Every entry in this file is a machine-learned estimate of what the listed functional would return, not a calculated or measured result. Some random noise has been added.

In the case of the SbMg2V cluster in diamond-cubic Ge (Fd-3m), the cluster binding energy (isolated neutral vacancy and dopants minus the neutral cluster) from surrogate HSE is about 4.7 eV.
System: a substitutional Pt impurity at the Si site paired with a substitutional Ta impurity at the Si site in zinc-blende SiGe (an ordered alloy); functional: surrogate HSE; association energy for neutral pair from neutral constituents (> 0 is attractive): 1.6 eV.
What does surrogate HSE give for the binding energy (positive if they attract) (between neutral defects) of a molybdenum–sulfur defect pair (Mo_Si–S_Si) in diamond cubic elemental silicon? about 1.98 eV.
The table lists the surrogate HSE attachment energy (one extra neutral interstitial joining a neutral cluster, positive if bound) for an extra Ru atom between lattice sites added to a monovacancy with three Se substituted in its first shell in Si as 1.2 eV.
At the surrogate HSE level, the binding energy (neutral defects, energy released on pairing) for La on Si's site next to N on Ge's site in zinc-blende SiGe (F-43m, an ordered alloy) is 3.3 eV.
When substitutional vanadium adjacent to an interstitial platinum atom in silicon is treated with surrogate HSE, the pair binding energy (neutral pair from neutral constituents, energy released on pairing) is about 1.43 eV.
With exchange and correlation described by surrogate HSE, the total neutral-cluster binding energy for a dopant-vacancy complex of composition Bi3TeV in diamond cubic Si (Fd-3m) is 8.31 eV.
For Fe on Ge's site next to interstitial Pt in diamond-cubic Ge (Fd-3m), the complex binding energy for neutral pair from neutral constituents (positive = bound) at the surrogate HSE level of theory is about 1.8 eV.
Within the surrogate HSE approximation, the binding energy of the complex for neutral defects (positive = bound) for the B–Li complex (Bᵢ–Liᵢ) in germanium takes the value 0.96 eV.
Entry for a complex of a substitutional Na impurity at the Si site and an interstitial Fe atom in zinc blende Si₀.₅Ge₀.₅ (ordered alloy phase): surrogate HSE complex binding energy (positive if bound) for neutral pair from neutral constituents = 1.8 eV.
The surrogate HSE pairing energy for neutral defects (positive = bound) for a pair made of Zr in an interstitial position and a Li substitutional on Si (Zr$_{i}$–Li$_{Si}$) in zinc-blende SiGe (alloy in an ordered configuration) is 2.61 eV.
Note that the surrogate HSE complex binding energy (neutral defects, isolated defects minus complex) for As on Si's site next to Ba on Si's site in zinc-blende SiGe (F-43m, an ordered alloy) is 1.4 eV.
We report the surrogate HSE pair binding energy (positive means attraction) for neutral defects for Y_{Si}–Sc_{i} in zinc-blende Si0.5Ge0.5 (F-43m, compositionally ordered alloy) as 2.8 eV.
What does surrogate HSE give for the total complex binding energy (summed formation energies of the neutral constituents minus that of the neutral cluster) of a monovacancy with one Sn and two In substituted in its first shell in α-Ge? about 2.38 eV.
Q: What is the surrogate HSE pair binding energy (neutral pair from neutral constituents, energy released on pairing) for interstitial Mn next to interstitial N in zinc-blende SiGe (F-43m, an ordered alloy)? A: 1.6 eV.
The interstitial binding energy (relative to the existing neutral cluster and a distant neutral interstitial, positive if bound) that surrogate HSE assigns to the Pt_i defect added to a complex of one vacancy and four Ge on adjoining lattice sites in Si (silicon) is about 4.28 eV.
The surrogate HSE prediction for the binding energy (positive if they attract) (between neutral defects) of a N–Fe defect pair (N_Si–Fe_i) in zinc blende Si0.5Ge0.5 (#216, an ordered alloy) is 1.6 eV.
